Surrogate-model predictions for materials that may not exist:

Task: estimate the ML-r²SCAN result for Pt<sub>2</sub>ZnAg (space group I4/mmm).
Answer: S-wave velocity V<sub>S</sub> 1.87 km s⁻¹

Q: What does ML-r²SCAN give for TlScW<sub>2</sub>O<sub>8</sub> (space group P-3m1)?
A: The S-wave velocity V<sub>S</sub> is 1.91 km s⁻¹.

Q: What does ML-r²SCAN+U give for NaScNiWO<sub>6</sub> (space group P2<sub>1</sub>)?
A: The S-wave velocity V<sub>S</sub> is 3.51 km s⁻¹.

Task: estimate the ML-r²SCAN+U result for KTl2CrF6 (space group Fm-3m).
Answer: S-wave velocity V<sub>S</sub> 1.61 km s⁻¹

Q: What does ML-r²SCAN give for Sc<sub>6</sub>MoO<sub>12</sub> (space group R-3)?
A: The S-wave velocity V<sub>S</sub> is 4.27 km s⁻¹.

Q: What does ML-r²SCAN give for Ta<sub>4</sub>C<sub>3</sub>Ba (space group Pm-3m)?
A: The S-wave velocity V<sub>S</sub> is 2.92 km s⁻¹.

Task: estimate the ML-r²SCAN+rVV10 result for SrLaSb (space group P-6).
Answer: S-wave velocity V<sub>S</sub> 2.13 km s⁻¹

Q: What does ML-r²SCAN give for AsMnSe<sub>3</sub> (space group C2/m)?
A: The S-wave velocity V<sub>S</sub> is 1.63 km s⁻¹.

Task: estimate the ML-r²SCAN result for CaPt<sub>2</sub>ZnC (space group I-4m2).
Answer: S-wave velocity V<sub>S</sub> 1.86 km s⁻¹

Q: What does ML-r²SCAN give for La<sub>3</sub>Tl<sub>6</sub>HO<sub>12</sub>F<sub>2</sub> (space group P2<sub>1</sub>)?
A: The S-wave velocity V<sub>S</sub> is 1.70 km s⁻¹.

Task: estimate the ML-r²SCAN result for LaYAuZn (space group F-43m).
Answer: S-wave velocity V<sub>S</sub> 1.70 km s⁻¹

Task: estimate the ML-r²SCAN result for Ba<sub>3</sub>SeO<sub>6</sub> (space group C2/m).
Answer: S-wave velocity V<sub>S</sub> 2.02 km s⁻¹

Q: What does ML-r²SCAN+U give for Sb<sub>2</sub>Cr<sub>4</sub>O<sub>9</sub> (space group P-3c1)?
A: The S-wave velocity V<sub>S</sub> is 3.77 km s⁻¹.

Task: estimate the ML-r²SCAN result for MgSi<sub>4</sub>Ni<sub>6</sub>Ir<sub>4</sub> (space group I4/m).
Answer: S-wave velocity V<sub>S</sub> 2.63 km s⁻¹

Q: What does ML-r²SCAN give for Cu4SnPt3 (space group Pm)?
A: The S-wave velocity V<sub>S</sub> is 1.86 km s⁻¹.

Task: estimate the ML-r²SCAN result for Pd5Zn (space group Cmmm).
Answer: S-wave velocity V<sub>S</sub> 2.08 km s⁻¹